Estimates, from a fitted model

# ML-estimated thermal conductivity λ [W/m·K]; ML-estimated bulk modulus [GPa]
Sr3Mg12Sb10: 2.47, 38
ScTl9Si3S15: 0.378, 24
BaAg2O2: 1.11, 67
Ca2.88Zn0.09Mn0.03Al2Ge2.1Si0.9S12 (Ia-3d, #230): 1.51, 56
CdGeS3 (R-3, #148): 1.73, 53
Sb2SmSr2: 1.27, 41
HfRuGa: 7.9, 180
YAu3S4O10: 1.93, 26